Estimates, from a fitted model

Columns: ML-estimated elastic constant C11 [GPa]; ML-estimated α_L [10⁻⁶/K]; ML-estimated Debye temperature [kelvins]
Al2 La5 Os3 = 108 9.9 180
Mg1 Mn1 S3 = 109 12.5 380
I1 Se1 = 12.2 45.7 120
Ba0.012Ca0.108Mn2.43Al1.98Fe0.47Si3O12 = 306 5.8 720
CoCl [F-43m] = 58 20.9 210
Ni2.736Mo0.304Al0.88Ta0.08 = 264 11.7 430
Co0.8Ni3.2 = 276 12.7 460
Cl3 Hf7 = 155 11.9 240
F2 = 6.3 44.1 160
Sr0.9Zn0.1ClF = 95 22.9 310
Nb1 Pr1 Ti1 = 103 9.0 200
Hf1 S4 Si1 = 111 8.9 290
Cl1 Na19 O18 Pb3 = 78 26.4 350
Fe0.38Ni0.62 = 237 11.6 440
Ni2 O4 Sn1 = 271 8.8 490
NbRe2W4O20 = 274 3.9 350
Se7 Tb2 Ti2 = 117 14.0 240
Re0.92La0.08 = 436 6.2 300
Fe0.89Ni0.11 = 195 11.5 420
O4 Sb1 Y1 [I4_1/amd, No. 141] = 247 6.0 440